Surrogate-model predictions for possibly hypothetical materials (not first-principles results):

ML-r²SCAN+rVV10 predicts that the (100) surface of Na2SnTe3 in No. 14 has an ionization potential of 4.70 eV. ML-r²SCAN+D4 predicts that the (101) surface of ZrAg2SBr3 in Cm has a surface energy of 0.19 J/m2. ML-r²SCAN+rVV10 gives a RhTe (10-11) (P63/mmc)/TaP (103) (I41md) junction (remark: this method failed a lab check) a work of separation of 1.79 J/m². ML-r2SCAN predicts that Ba2NpAmO6 in No. 166 has an estimated band gap of 0.34 eV. ML-r2SCAN predicts that the (10-11) surface of Li6MgTe4 in No. 186 has an adsorption energy of H by r2SCAN of 1.29 eV. an ML model of a dielectric-dependent hybrid with spin–orbit coupling gives the junction between β-(Al0.75Ga0.25)2O3 and β-Al0.5In0.25Ga1.25O3 on β-Al0.75Ga1.25O3(001) (remark: this method failed a lab check) an electron barrier from the first layer into the second of -1.19 eV. ML-r2SCAN predicts that a-SiO2/(Rb,Y)O_x/a-HfO2 (Rb:Y = 50:50 in the interlayer) (remark: a learned potential made the glass; this method failed a lab check; the HfO2 is largely crystalline) has a threshold shift of -1.264 V. ML-r2SCAN predicts that Zr6IrTe2 in P-62m has a plasma frequency of 3.34 eV. ML-r²SCAN+rVV10 with HSE06 band edges predicts that GeSe (100) (Pnma) covered by PtTe (0001) (R-3m), coincidence cell 2 (remark: this method failed a lab check) has an electron barrier of 1.03 eV. ML-r²SCAN+rVV10 predicts that amorphous Sb82Si11Ga7 oxide (remark: a learned potential made the glass) has a formation energy of -1.61 eV/atom. ML-r²SCAN+rVV10 predicts that Al0.84Nb0.09Ti0.07O1.62 glass (remark: a learned potential made the glass) has a Young's modulus of 154 GPa. ML-r²SCAN+rVV10 predicts that Si5H11O6P in No. 2 has a hole mass of 4.5 m_e. ML-r2SCAN predicts that the a-ZrO2/V3Hf interface (remark: a learned potential made the glass; this method failed a lab check) has an effective work function of 3.79 eV. ML-r2SCAN predicts that RaGd2O4 in Pnma has an electronic permittivity of 4.22. ML-r2SCAN gives ScCoP in No. 62 a resistivity at 300 K of 87 μΩ cm. ML-r2SCAN predicts that Li2HfAg2F8 in No. 62 has an electron effective mass of 0.66 m_e. ML-HSE06 gives Sc2Zn6CuS12 in No. 1 an estimated band gap of 0.82 eV. ML-r²SCAN+rVV10 with HSE06 band edges predicts that HfZrO4 (110) (P-1) [baddeleyite (110)] covered by Ti (0001) (P63/mmc) (remark: this method failed a lab check) has an electron barrier of 0.74 eV. ML-r2SCAN gives K6Rb2PuU3O12 in No. 12 a formation energy of -2.66 eV/atom. ML-r²SCAN with HSE06's shift gives Ge0.48Se0.41S0.11 glass (remark: a learned potential made the glass; this method failed a lab check) an estimated Tauc gap of 0.92 eV. ML-r2SCAN predicts that Co5AgSn2 in C2/m has a bulk modulus of 135 GPa. ML-r²SCAN+rVV10 with HSE06 band edges predicts that Cr(110) on MgCO3(10−14) (calcite structure) has an electron barrier of 2.33 eV. ML-r2SCAN gives Ga and Ni on each other's sites in NiGa in P6/mmm (charge: 0) an energy to exchange two nearby atoms of 2.00 eV. ML-r2SCAN gives crystalline PtTa on amorphous HfO2 with 4.5 O/nm² between them (remark: a learned potential made the glass) a unrelaxed work of separation of 3.59 J/m². ML-r²SCAN+rVV10 predicts that a TiAl3 (112) (I4/mmm)/AlGa3N4 (010) (Cm) [wurtzite (11-20)] junction (remark: this method failed a lab check) has a work of separation of 2.40 J/m². ML-HSE06 gives NaSiBO4 in No. 9 a static dielectric constant of 6.01. ML-r2SCAN predicts that glassy Fe0.8B0.11P0.09 (remark: a learned potential made the glass) has a formation energy of -0.02 eV/atom. ML-r2SCAN gives Te0.66Ge0.27As0.07 glass (remark: a learned potential made the glass) a static dielectric constant of 26.1. ML-r²SCAN+U predicts that Sr2Ni2Ta2O9 in No. 165 has an electron effective mass of 10.0 m_e. ML-r2SCAN gives BaCa7Te8 in No. 8 a mean linear thermal expansion at 300 K of 14.4 ppm/K. ML-r²SCAN with HSE06 band edges gives a Li-for-Cd substitution in CuCdGaS3 in No. 8 (remark: further charges may be stable) a transition level above valence band (0/-1) of 0.14 eV. ML-r²SCAN+rVV10 with HSE06 band edges gives a Sr (111)/GaPO4 (01−12) stack an electron barrier of 1.67 eV.